ML-HSE06 + spin-orbit coupling predicts that the Ge1−xSnx (x = 0.03125)/Si1−xSnx (x = 0.03125) heterojunction (substrate: Ge(110)) (remark: this method failed a lab check) has a CBO (second layer relative to the first layer) of -0.36 eV.

ML-HSE06 + spin-orbit coupling predicts that In0.125Ga0.875P/Al0.9375Ga0.0625As on GaP(001) (remark: this method failed a lab check) has a CBO (second layer relative to the first layer) of -0.45 eV.

ML-HSE06 + spin-orbit coupling predicts that the ZnxCd1−xSe (x = 0.5625)/GaSb heterojunction (substrate: GaSb(001)) (remark: this method failed a lab check) has a CBO (second layer relative to the first layer) of 0.42 eV.

ML-HSE06 + spin-orbit coupling predicts that Si0.9375Ge0.0625/Si0.59375Ge0.40625 on Si0.03Ge0.97(001) (remark: this method failed a lab check) has a CBO (second layer relative to the first layer) of 0.29 eV.

ML-HSE06 + spin-orbit coupling gives the InxAl1−xN (x = 0.3125)/InxGa1−xN (x = 0.375) heterojunction (substrate: ZnO(0001)) (remark: this method failed a lab check) a CBO (second layer relative to the first layer) of -0.80 eV.

ML-HSE06 + spin-orbit coupling gives the InxGa1−xP (x = 0.4375)/GaAs1−xPx (x = 0.875) heterojunction (substrate: Si0.955Ge0.045(110)) (remark: this method failed a lab check) a CBO (second layer relative to the first layer) of 0.21 eV.

ML-HSE06 + spin-orbit coupling predicts that the GaAs1−xSbx (x = 0.875)/GaAs1−xPx (x = 0.1875) heterojunction (substrate: InP(001)) (remark: this method failed a lab check) has a CBO (second layer relative to the first layer) of -0.46 eV.

ML-HSE06 + spin-orbit coupling gives In0.8125Ga0.1875As0.4375P0.5625/In0.6875Ga0.3125As0.5P0.5 on InAs0.125P0.875(001) (remark: this method failed a lab check) a CBO (second layer relative to the first layer) of 0.00 eV.

ML-HSE06 + spin-orbit coupling gives the AlxGa1−xAs (x = 0.0625)/In0.1875Al0.75Ga0.0625As heterojunction (substrate: GaAs(001)) (remark: this method failed a lab check) a CBO (second layer relative to the first layer) of 0.15 eV.

ML-HSE06 + spin-orbit coupling predicts that the AlP/AlxGa1−xAs (x = 0.5) heterojunction (substrate: ZnSe0.75Te0.25(110)) (remark: this method failed a lab check) has a CBO (second layer relative to the first layer) of 0.50 eV.

ML-HSE06 + spin-orbit coupling predicts that the Si0.625Ge0.25Sn0.125/ZnSe heterojunction (substrate: Ge(110)) (remark: this method failed a lab check) has a CBO (second layer relative to the first layer) of 0.19 eV.

ML-HSE06 + spin-orbit coupling predicts that In0.3125Ga0.6875As0.3125Sb0.6875/In0.625Ga0.375P on Al0.6875Ga0.3125Sb(110) (remark: this method failed a lab check) has a CBO (second layer relative to the first layer) of -0.28 eV.